Estimates from a network trained on simulations for possibly hypothetical materials.

compound & symmetry & theory & high-frequency relative permittivity \\
\hline
Ag$_{2}$HgSiO$_{4}$ & Fmm2 & ML-HSE06 & 4.24 \\
SrLu2Se4 & Fd-3m & ML-r2SCAN & 5.29 \\
RbSCN & Pbcm & ML-HSE06 & 2.65 \\
AgBeAlTe$_{3}$ & Cc & ML-r2SCAN and r2SCAN+rVV10 & 7.69 \\